{"formula": "Ca2MgGa4Sn3", "sg": "P-4m2", "xc": "ML-r²SCAN", "resistivity times mean free path [×10⁻¹⁶ Ω m²]": 19}
{"formula": "MgTi2O4", "sg": "R3m", "xc": "ML-r²SCAN", "resistivity times mean free path [×10⁻¹⁶ Ω m²]": 123}
{"formula": "Ba2CrS4", "sg": "P4/nmm", "xc": "ML-r²SCAN", "resistivity times mean free path [×10⁻¹⁶ Ω m²]": 76}
{"formula": "YCr7P2Ir7Pd18", "sg": "Cm", "xc": "ML-r²SCAN", "resistivity times mean free path [×10⁻¹⁶ Ω m²]": 22}
{"formula": "ThTcCo3", "sg": "P-6m2", "xc": "ML-r²SCAN", "resistivity times mean free path [×10⁻¹⁶ Ω m²]": 19}
{"formula": "Sr3Te4Cu7", "sg": "C2/m", "xc": "ML-r²SCAN", "resistivity times mean free path [×10⁻¹⁶ Ω m²]": 49}
{"formula": "S4In5Ga2", "sg": "P2/m", "xc": "ML-r²SCAN", "resistivity times mean free path [×10⁻¹⁶ Ω m²]": 33}
{"formula": "BaMg3Rh", "sg": "Pm-3m", "xc": "ML-r²SCAN", "resistivity times mean free path [×10⁻¹⁶ Ω m²]": 17}
{"formula": "MgTaSi3B2", "sg": "P-6m2", "xc": "ML-r²SCAN", "resistivity times mean free path [×10⁻¹⁶ Ω m²]": 16}
{"formula": "Rh5Ge7", "sg": "Pmmm", "xc": "ML-r²SCAN", "resistivity times mean free path [×10⁻¹⁶ Ω m²]": 26}
{"formula": "Zr3Bi2Sr", "sg": "Cmcm", "xc": "ML-r²SCAN+rVV10", "resistivity times mean free path [×10⁻¹⁶ Ω m²]": 33}
{"formula": "HfIr3Al2", "sg": "P4/mmm", "xc": "ML-r²SCAN", "resistivity times mean free path [×10⁻¹⁶ Ω m²]": 13}